Estimates for ideal, clean interfaces

Q: What does estimated r²SCAN+rVV10 give for a Fm$\bar{3}$m InTe(111)/Pm$\bar{3}$n V$_3$Ge(111) stack?
A: The W$_{sep}$ is 2.6 J m-2.